# Estimates from a network trained on simulations (not first-principles results)

compound, space group, case, functional, remark, result
Cd4Pt4Na3, I-43m, -, ML-r²SCAN, -, resistivity at 300 K 25.3 μΩ cm
AgNbO3, R3c, -, ML-DD-RSH-CAM with spin-orbit coupling, -, estimated band gap 4.03 eV
Ca10As2S7, Cmc2_1, "S(Ca) defect, in the growth that favours it most", ML-r2SCAN+rVV10 with HSE06 band edges, further charges may be stable, formation energy with Fermi level in mid gap 2.60 eV
Rh2YB2N, I4/mmm, "V(Y)^0 defect, Y-rich", ML-r²SCAN, -, formation energy 5.17 eV
IrSrNaH6, F-43m, -, ML-HSE06, -, electronic permittivity 3.43
In3NbTa3ScO16, P-1, -, ML-r²SCAN, -, static dielectric constant 34.8
SnZrMgO4, C2/m, "(221) slab, from the bulk band edges", ML-r2SCAN+rVV10, -, ionization potential 5.05 eV
CaSn2O5, P-1, interstitial Ca, ML-HSE06, further charges may be stable, transition level above valence band (+1/0) 3.49 eV
SnTl3Ba2, Cm, -, ML-r²SCAN, -, estimated band gap 0.00 eV
a-B8Co75Zr17, -, -, ML-r²SCAN, a learned potential made the glass; the modulus is about 15% above a fully relaxed glass's, Young's modulus 139 GPa
AgAlSe2(101)/Si(100) interface, -, -, ML-r2SCAN+rVV10 with HSE06 band edges, -, valence offset (film less substrate) -0.94 eV
YHf2Ta2Fe6Rh2, I-4m2, -, ML-PBEsol, -, shear modulus 73 GPa
In2SrTe2Se2, Cccm, (010) slab, ML-r²SCAN, -, surface energy 0.31 J/m²
Rb6Th2In3GaSe12, P21, -, ML-r2SCAN+rVV10, -, estimated band gap 1.99 eV
Al2Ca2Se5, P-3m1, -, ML-HSE06, -, estimated band gap 1.65 eV
Sr3Na3SbSe8, Cmc2_1, -, ML-HSE06, -, estimated band gap 1.25 eV
InxGa1−xAs (x = 0.875)/InP interface grown on AlAs0.25Sb0.75(001), -, -, ML-HSE06 + spin-orbit coupling, this method failed a lab check, electron barrier from the first layer into the second 0.47 eV
CdCaS2, R-3m, As(S) defect, "an ML model of the study of a defect (r2SCAN+rVV10, against HSE06's band edges)", further charges may be stable, "defect's formation energy in mid-gap, under the growth that favours it 1.23 eV"
InGaO3(0001)/AgGaS2(101) interface, -, -, ML-r2SCAN+rVV10, this method failed a lab check, work of separation 0.92 J/m²
Sn, Fd-3m, Si at infinite dilution, ML-r²SCAN, -, heat of solution from its element 0.75 eV
AgCl(100)/InNbO4(010) interface, -, -, ML-r2SCAN+rVV10 with HSE06 band edges, -, valence offset (film less substrate) 1.30 eV
Ag2Ti2ScZr2YTe12, P312, (11-20) slab, an ML model of the study of adsorption in HSE06+D4 (starting from r2SCAN+rVV10's structures), -, adsorption energy of S by HSE06+D4 -0.99 eV
ScBeZnMgLiSe5, Pc, -, ML-r²SCAN, -, formation energy -1.33 eV per atom
W4Y9La3O4, Fmm2, -, ML-r2SCAN+rVV10, -, shear modulus 47.6 GPa
CoMgP2O7, Imm2, (010) slab, ML-r²SCAN, -, adsorption energy of CO by r2SCAN -0.52 eV
β-Ga2O3/β-Al0.25Ga1.75O3 on β-Al0.5In0.25Ga1.25O3(−201), -, -, an ML model of a dielectric-dependent hybrid + spin-orbit coupling, this method failed a lab check, electron barrier from the first layer into the second 0.17 eV
PdMoZr6, I4/mmm, "interstitial molybdenum (Mo(i)) diffusion, path: the easiest", ML-r2SCAN on a learned potential's paths, -, migration barrier 0.49 eV
amorphous As12Si65Se23, -, -, ML-r2SCAN+rVV10, a learned potential made the glass, formation energy -0.02 eV/atom
BeZn3Te4, I-42m, -, "ML-r2SCAN, quasi-harmonic to first order", -, mean linear thermal expansion at 300 K by r2SCAN 9.0 10⁻⁶/K
non-crystalline As25Ge40Te35, -, -, ML-r2SCAN+rVV10, a learned potential made the glass, Young's modulus 31.8 GPa
Li3GeO4, P2_12_12_1, -, ML-r2SCAN+U, without LO-TO splitting, highest zone-center phonon frequency 858 cm⁻¹
monolayer HfSe2 on Zn(0001), -, -, ML-r2SCAN+rVV10, -, unrelaxed work of separation 0.49 J/m²